Machine-learning estimates, not calculations

ML-HSE06 predicts that Cl on O's site next to Fe on Zr's site in monoclinic ZrO2 in P21/c (remark: shallow levels aren't counted) has a transition level above valence band (0/-1) of 3.01 eV.

surrogate HSE06 predicts that the Cd_Ga-Sr_Ga complex in GaP (gallium(III) phosphide) (remark: shallow levels aren't counted) has a transition level above valence band (+1/0) of 0.02 eV.

estimated HSE06 predicts that B on Si's site next to Sn on Si's site in 3C-SiC in F-43m (remark: shallow levels aren't counted) has a transition level above valence band (0/-1) of 0.48 eV.

surrogate HSE06 gives the Lu_Ge-V_O complex in α-quartz germanium oxide (remark: shallow levels aren't counted) a transition level above valence band (+1/-1) of 3.69 eV.

estimated HSE06 gives the Be_Al-Mn_Al complex in corundum (aluminium oxide) (remark: shallow levels aren't counted) a transition level above valence band (+2/+1) of 0.5 eV.

ML-HSE06 gives the Coᵢ-Crᵢ complex in Si₂N₂O (disilicon dinitride oxide) in Cmc2₁, #36 (remark: shallow levels aren't counted) a transition level above valence band (+4/+3) of 0.23 eV.

ML-predicted HSE06 gives the Au_Si-P_Ge complex in zinc blende SiGe (ordered alloy phase) (remark: shallow levels aren't counted) a transition level above valence band (-1/-2) of 1.06 eV.

ML-HSE06 predicts that the Ta_Zr-Coᵢ complex in zircon (ZrSiO₄) (remark: shallow levels aren't counted) has a transition level above valence band (+3/+2) of 2.35 eV.

ML-HSE06 predicts that Cd on Hf's site next to interstitial Cu in monoclinic HfO2 in P21/c (remark: shallow levels aren't counted) has a transition level above valence band (0/-1) of 3.05 eV.

ML-HSE06 predicts that Ag on Sn's site next to Ta on Sn's site in alpha-SnO in P4/nmm (remark: shallow levels aren't counted) has a transition level above valence band (+1/0) of 0.01 eV.

ML-estimated HSE06 predicts that a defect pair of the Fe interstitial and the vanadium interstitial in Si (silicon) (remark: shallow levels aren't counted) has a transition level above valence band (+1/0) of 0.89 eV.

surrogate HSE06 predicts that the Mg_Si-Feᵢ complex in quartz (silicon dioxide) in P3₂21, #154 (remark: shallow levels aren't counted) has a transition level above valence band (-1/-2) of 6.92 eV.

ML-HSE06 gives the C_O-Sc_Ti complex in tetragonal strontium titanium oxide in I4/mcm, #140 (remark: shallow levels aren't counted) a transition level above valence band (+3/-1) of 2.71 eV.

ML-predicted HSE06 gives the Ca_Ti-F_O complex in anatase titania in I4₁/amd, #141 (remark: shallow levels aren't counted) a transition level above valence band (+2/+1) of 0.65 eV.

estimated HSE06 gives the As_N-Na_Ga complex in GaN (gallium(III) nitride) (remark: shallow levels aren't counted) a transition level above valence band (+3/+2) of 0.15 eV.

ML-predicted HSE06 predicts that the Lu_Ga-Hᵢ complex in GaSb (gallium antimonide) (remark: shallow levels aren't counted) has a transition level above valence band (+1/-1) of 0.47 eV.

surrogate HSE06 predicts that the O_S-Beᵢ complex in 2H-tungsten disulphide in P6₃/mmc, #194 (remark: shallow levels aren't counted) has a transition level above valence band (+2/+1) of 0.73 eV.

estimated HSE06 gives the Feᵢ-Liᵢ complex in ZnO (zinc(II) oxide) (remark: shallow levels aren't counted) a transition level above valence band (+2/+1) of 2 eV.

estimated HSE06 predicts that Zn on Mo's site next to a vacancy of S in 2H-MoS2 in P63/mmc (remark: shallow levels aren't counted) has a transition level above valence band (0/-1) of 0.49 eV.

ML-predicted HSE06 gives F on O's site next to interstitial Be in hexagonal La2O3 in P-3m1 (remark: shallow levels aren't counted) a transition level above valence band (+3/+1) of 3.77 eV.

ML-HSE06 predicts that the Fe_Zr-Ta_Hf complex in HfZrO₄ (HZO) in Pc, #7 (ordered alloy phase) (remark: shallow levels aren't counted) has a transition level above valence band (-3/-5) of 5.41 eV.

surrogate HSE06 gives the Fe_Al-Mg_Al complex in AlN (aluminum nitride) (remark: shallow levels aren't counted) a transition level above valence band (+1/0) of 0.17 eV.

ML-predicted HSE06 predicts that Al on Zn's site next to Ta on Zn's site in zinc-blende ZnS in F-43m (remark: shallow levels aren't counted) has a transition level above valence band (+2/+1) of 2.46 eV.

ML-predicted HSE06 predicts that the Mo_In-Y_In complex in InP (indium(III) phosphide) (remark: shallow levels aren't counted) has a transition level above valence band (+3/+2) of 0.17 eV.

estimated HSE06 gives the Liᵢ-Niᵢ complex in C-type yttrium(III) oxide (remark: shallow levels aren't counted) a transition level above valence band (+4/+3) of 0.23 eV.

estimated HSE06 predicts that the Y_Si-Zr_Si complex in beta-silicon nitride (remark: shallow levels aren't counted) has a transition level above valence band (-1/-2) of 4.83 eV.

ML-HSE06 predicts that the Fe_La-Y_La complex in rhombohedral lanthanum aluminum oxide (remark: shallow levels aren't counted) has a transition level above valence band (+3/+2) of 0.03 eV.

ML-estimated HSE06 predicts that the V_C-Nᵢ complex in C (carbon) in Fd3̄m, #227 (remark: shallow levels aren't counted) has a transition level above valence band (0/-1) of 2.64 eV.

ML-estimated HSE06 gives the Al_In-Cᵢ complex in bixbyite indium sesquioxide in Ia3̄, #206 (remark: shallow levels aren't counted) a transition level above valence band (+4/+2) of 1.83 eV.

estimated HSE06 gives the La_B-Mnᵢ complex in BN (boron nitride) in F4̄3m, #216 (remark: shallow levels aren't counted) a transition level above valence band (+3/+2) of 0.55 eV.

ML-HSE06 predicts that the Pd_Ge-Fᵢ complex in Ge (germanium) (remark: shallow levels aren't counted) has a transition level above valence band (-1/-2) of 0.72 eV.

ML-estimated HSE06 predicts that the Cl_O-Cu_Sn complex in rutile stannic oxide in P4₂/mnm, #136 (remark: shallow levels aren't counted) has a transition level above valence band (-1/-2) of 1.9 eV.